Rough figures, taken from calculations and perturbed at random

{"formula": "α-quartz SiO2", "case": "nearest-neighbor pair of a H_i interstitial and a B_Si substitution", "xc": "approximate HSE06", "remark": "B_Si–H_i(-2) is lower with its parts further apart; the host may rearrange around B_Si–H_i(-2)", "binding energy (positive if they attract) (Fermi level at the conduction band's bottom) [eV]": -1.18}
{"formula": "monoclinic HfO2", "sg": "P21/c", "case": "Sr at a Hf site", "xc": "approximate HSE06", "remark": "the host may rearrange around Sr_Hf(0)", "thermodynamic 0/-2 level above the valence band [eV]": 1.26}
{"formula": "4H-SiC", "case": "N on C's site next to P on Si's site", "xc": "approximate HSE06", "binding energy (positive if they attract) (N_C(+1) + P_Si(+1) → N_C–P_Si(+2)) [eV]": -1.09}
{"formula": "α-Al2O3", "case": "O at an interstitial site immediately neighbouring an extra H atom between lattice sites", "xc": "approximate HSE06", "pair binding energy at total charge +1 [eV]": 0.34}
{"formula": "hexagonal GaN", "case": "Li atom occupying a Ga site beside Cd at a Ga site", "xc": "approximate HSE06", "remark": "the host may rearrange around Cd_Ga–Li_Ga(0)", "pair binding energy at total charge 0 [eV]": 0.94}
{"formula": "β-Ga2O3", "case": "Al on Ga's site next to Al on Ga's site", "xc": "approximate HSE06", "binding energy (attraction positive) for Al_Ga(0) + Al_Ga(0) → Al_Ga–Al_Ga(0) [eV]": 0.38}